Note: every value here is a machine-learned estimate of the named method's result; none was calculated or measured. Some random noise has been added.

For the work of separation after relaxation for CaWO4(001) (scheelite structure) covered first with Cl at an areal density of 2.4 nm^-2 and then with Ir(111) (remark: not checked against measurements), the ML-predicted r2SCAN value is about 0.1 J/m².
The ML-predicted r2SCAN+rVV10 functional places the interfacial work of separation (both surfaces relaxed, impurity retained by the one that binds it more strongly) for a layer of Ag(111) on a substrate of YB6(111) (calcium hexaboride structure) with 6.9 atoms/nm² of O sandwiched between them (remark: this method has passed no lab check, and failed one on pairs that react) at 0.5 J/m2.
The table lists the ML-predicted r2SCAN+rVV10 relaxed work of adhesion for the CuPd(110)/rutile-type MgF2(101) interface with F at 6.9 atoms per nm² (remark: this method failed a lab check: a work of adhesion's change between two substrates) as 1.0 J/m².
Method: ML-predicted r2SCAN+rVV10; property: relaxed work of separation; structure: Pd(111) bonded to rock salt-type TiN(001) with 6.7 atoms/nm² of N in between (remark: this method has passed no lab check, and failed one on pairs that react); value: 2.0 J/m².
Note that the ML-predicted r2SCAN+rVV10 relaxed separation work (lower of the values for leaving the impurity on the film or on the substrate) for the NiAl(110)-on-TiB(101) (FeB structure) interface carrying 1/3 ML of H (remark: this method has passed no lab check, and failed one on pairs that react) is 1.83 J/m2.
The relaxed separation energy per unit area obtained with ML-predicted r2SCAN for Na(110)/LaAlO3(11-20) (rhombohedral perovskite structure) with 8.7e14 F atoms per square centimetre between film and substrate (remark: not checked against measurements) is about 1.07 J/m².
The entry for the Sn(100)-on-C49-type HfSi2(111) interface carrying H at a coverage of 1 ML (remark: this method has passed no lab check, and failed one on pairs that react) records the ML-predicted r2SCAN+rVV10 relaxed work of separation (impurity left on the energetically preferred surface) as 0.53 J/m².
Property: work of separation (relaxed separated slabs minus the joined interface, per unit area, with the impurity on its preferred side); system: the Cr(110)-on-VSi-ended A15-type V3Si(001) interface carrying S at a dose of 1.4e15 cm^-2 (remark: this method has passed no lab check, and failed one on pairs that react); ML-predicted r2SCAN+rVV10 value: 1.99 J/m².
For the relaxed work of separation for an overlayer of CuAu(101) on B-ended aluminium diboride-type NbB2(0001) with an amount of Zr equivalent to 0.62 ML at the buried interface (remark: not checked against measurements), the ML-predicted r2SCAN value is 3.22 J/m².
In this work, the impurity-modified work of separation for the TiN(001)/Ti-ended Ti3AlC2(0001) (312 MAX structure) interface with 8.2e14 atoms/cm² of Cl (remark: not checked against measurements) at the ML-predicted r2SCAN level is about 0.3 J/m2.
For the relaxed interfacial work of separation of the Ga(010)/FeSi-type CoSi(001) boundary decorated with 9.4 atoms/nm² of B (remark: not checked against measurements), ML-predicted r2SCAN yields 1.7 J/m2.
We consider the Rh(001)/orthorhombic perovskite-type LaScO3(100) interface with Cl at a coverage of 1/2 ML (remark: this method failed a lab check: a work of adhesion's change between two substrates), for which the ML-predicted r2SCAN+rVV10 relaxed interfacial work of separation is 0.66 J/m².
The film-substrate work of separation (including relaxation, with the impurity remaining on the surface where it is more stable) that ML-predicted r2SCAN+rVV10 assigns to a layer of Pd(111) on a substrate of ζ-Fe2N-type Mo2C(101) with C at a dose of 7.1e14 cm^-2 sandwiched between them (remark: this method has passed no lab check, and failed one on pairs that react) is 2.4 J/m².
What does ML-predicted r2SCAN give for the work of adhesion (energy per area to part the interface into relaxed surfaces, leaving the impurity where the energy is lower) of Ru(0001) in contact with rock salt-type SrO(110) across an interface containing 4.5 atoms/nm² of Mn (remark: not checked against measurements)? 2.5 J/m².
Evaluating the interfacial work of separation (both surfaces relaxed, impurity retained by the one that binds it more strongly) for Mo(110) bonded to rock salt-type LiF(001) with H impurities at 9.5e14 cm⁻² in between (remark: this method failed a lab check: a work of adhesion's change between two substrates) with ML-predicted r2SCAN+rVV10 gives 0.23 J/m2.
The short answer is that the ML-predicted r2SCAN+rVV10 work of adhesion (energy per area to part the interface into relaxed surfaces, leaving the impurity where the energy is lower) for the interface between Mo(110) and SrO-ended SrTiO3(001) (cubic perovskite structure) containing H at an areal density of 6.6 nm^-2 (remark: this method failed a lab check: a work of adhesion's change between two substrates) is about 1.0 J/m2.
When the Mo(110)/ζ-Fe2N-type Mo2C(101) interface after the addition of P at a coverage of 1/3 ML (remark: this method has passed no lab check, and failed one on pairs that react) is treated with ML-predicted r2SCAN+rVV10, the relaxed film-substrate work of separation is 3.5 J/m2.
The ML-predicted r2SCAN+rVV10 value of the work of separation after relaxation for Os(0001) deposited over 1.2e15 H atoms per square centimetre on B-ended NbB2(0001) (aluminium diboride structure) (remark: this method has passed no lab check, and failed one on pairs that react) is 1.6 J/m².
